Q: What does ML-r2SCAN+rVV10 give for non-crystalline Y0.57Si0.27Hf0.16O1.72 (remark: a learned potential made the glass)?
A: The E is 108 GPa.

Task: estimate the ML-r2SCAN meta-GGA result for the CrF5(100) surface (P2_1, No. 4).
Answer: valence band maximum below the vacuum level 9.1 eV

Q: What does an ML model of a dielectric-dependent hybrid + spin-orbit coupling give for a β-In0.25Al0.75GaO3/β-Al0.5In0.25Ga1.25O3 heterostructure on β-Ga2O3(001) (remark: this method failed a lab check)?
A: The conduction band discontinuity ΔE_c (positive if higher in β-Al0.5In0.25Ga1.25O3) is -0.2 eV.

Task: estimate the ML-r2SCAN+rVV10 result for Cm AlGa3N4(010) [wurtzite (11-20)] on a R-3c AlF3(0001) substrate (remark: this method failed a lab check).
Answer: work of separation 1.4 J/m2

Task: estimate the ML-r2SCAN+rVV10 result for Ca(OH)Br (P63mc).
Answer: bulk elastic modulus 39 GPa

Q: What does ML-r2SCAN meta-GGA give for non-crystalline silicon aluminum boron oxynitride (Si0.64Al0.26B0.1O1.535N0.19) (remark: a learned potential made the glass)?
A: The static dielectric constant is 5.0.

Q: What does ML-r2SCAN+U give for Bi2Fe2O5 (Cc, No. 9)?
A: The effective mass of holes is 10 m_e.

Task: estimate the ML-r2SCAN with hybrid band edges result for amorphous Si1O1.71N0.19 on InSb (remark: a learned potential made the glass; this method failed a lab check).
Answer: conduction band offset (CBO, Si1O1.71N0.19 minus InSb) 4.7 eV

Task: estimate the ML-r2SCAN, quasi-harmonic to first order result for TlNa4Ca4V4O16F (I-4, No. 82).
Answer: mean linear thermal expansion coefficient at 300 K from r2SCAN 16 ppm/K

Q: What does ML-r2SCAN meta-GGA give for amorphous Sn54Sb19Zn17Al10 oxide (remark: a learned potential made the glass)?
A: The static dielectric constant is 14.

Task: estimate the ML-r2SCAN meta-GGA result for Ti3SiSe (Cmcm, No. 63).
Answer: shear modulus 75 GPa

Task: estimate the ML-PBE0 result for Cs3Rb3Zr2SnO9 (P312).
Answer: electronic part of the relative permittivity (ε_el) 3.0

Q: What does ML-r2SCAN+rVV10 give for the Mg4CdHgSe2O4(001) surface (P-4m2, No. 115) (from the bulk band edges)?
A: The valence band maximum below the vacuum level is 5.4 eV.

Task: estimate the ML-HSE06 + spin-orbit coupling result for a Ga0.25In0.75P/AlSb0.3125As0.6875 heterostructure on InP(110) (remark: this method failed a lab check).
Answer: valence band discontinuity ΔE_v (positive if higher in In0.75Ga0.25P) -0.3 eV

Task: estimate the ML-r2SCAN+rVV10 with HSE06 band edges result for P4_2/nmc ZrO2(100) covered by Pm-3m CsAu(110), coincidence cell 3.
Answer: valence band discontinuity ΔE_v (positive if higher in CsAu) 2.6 eV

Task: estimate the ML-r2SCAN meta-GGA result for a neutral Sr vacancy in Sr2MgIn8 (P4/mmm, No. 123) (Sr-rich).
Answer: formation enthalpy 2.3 eV